MnO4Sn3 (space group P-62c, No. 190); ML-HSE06 with spin-orbit coupling where it matters, over all directions; CBM effective mass: 0.43 m_0